# Estimates from a network trained on simulations (not first-principles results)

Ca1 Cu6 Ge2 (#63) / ML-DFT-r2SCAN / shear modulus 42.4 GPa
Tl₃Hf/a-Al₂O₃ gate stack / ML-DFT-r2SCAN (remark: a learned potential made the glass) / unrelaxed work of separation 0.59 J/m²
Ga₃Ir/a-SiO₂ gate stack / ML-DFT-r2SCAN (remark: a learned potential made the glass; this method failed a lab check) / effective work function 4.10 eV
Cr2 S9 Sc4 Se3 V2 (#146) / ML-PBEsol+U / electronic permittivity 11.7